{"formula": "Ca2Nd2O5", "sg": "P212121", "xc": "ML-r²SCAN", "electron polaron binding energy [meV]": 219}
{"formula": "amorphous (ZnO)0.81(Ga2O3)0.119(Al2O3)0.071", "xc": "ML-r2SCAN with HSE06's shift", "remark": "a learned potential made the glass; this method failed a lab check", "refractive index at 633 nm": 1.931}
{"formula": "VSb2O7", "sg": "P21", "xc": "ML-r2SCAN+U", "vibrational Helmholtz free energy at 50 K [meV/atom]": 76.0}
{"formula": "Ba(OH)2·3H2O", "sg": "Pnma, orthorhombic", "xc": "ML-r2SCAN and r2SCAN+rVV10", "ionic contribution to the dielectric constant": 4.8}
{"formula": "SiSb4S8", "sg": "F-43m, cubic", "case": "calculated at 300 K", "xc": "ML-r2SCAN+rVV10", "isochoric volumetric heat capacity [MJ/(m³ K)]": 1.50}
{"formula": "Sr2LaMoO6 (strontium lanthanum molybdenum oxide)", "sg": "C2/m, monoclinic", "xc": "ML-r2SCAN+U shifted to the HSE06 gap", "direct optical absorption onset E_onset at 10 μm⁻¹ [eV]": 3.55}
{"formula": "CsRb2NaO2 (cesium rubidium sodium oxide)", "sg": "Pnnm, orthorhombic", "xc": "ML-r2SCAN+rVV10", "predicted direct band gap [eV]": 2.12}
{"formula": "ZnAg6F8 (zinc silver fluoride)", "sg": "R-3, rhombohedral", "xc": "ML-r²SCAN", "conduction-band density-of-states effective mass [mₑ]": 0.45}
{"formula": "Y2Ti2O5Se2", "sg": "I4/mmm", "xc": "ML-r²SCAN", "cell volume per atom [Å3/atom]": 15.8}
{"formula": "Si(CH2)2", "sg": "P-4n2", "xc": "ML-rev-vdW-DF2", "net spin moment [μB/atom]": 0.000}
{"formula": "BaSrLa4H16 (barium strontium lanthanum hydride)", "sg": "I4/mmm, tetragonal", "xc": "ML-HSE", "predicted direct band gap [eV]": 2.27}
{"formula": "NaTa3O8 (sodium tantalum oxide)", "sg": "C2/c, monoclinic", "case": "(11-1) face, from the bulk band edges", "xc": "ML-HSE", "electron affinity (EA) [eV]": 4.57}